Estimated by a model fitted to DFT

Mg(0001) on top of RuB2(110) by ML-predicted r²SCAN+rVV10 (remark: this method has passed no lab check, and failed one on pairs that react) -> reversible work per unit area to separate the interface into two free surfaces 2.57 J m⁻²
P63/mmc Ti2GaC(10-10) on Fd-3m ZrMo2(110) by ML-predicted r²SCAN+rVV10 -> work per unit area to separate the interface into two free surfaces 3.41 J m⁻²